Surrogate-model predictions

wurtzite aluminum nitride, P–Sn complex (P$_{N}$–Sn$_{Al}$)
functional: surrogate HSE06
remark: shallow levels aren't counted
trap level E$_t$ − E$_v$ (3+/2+): 0.07 eV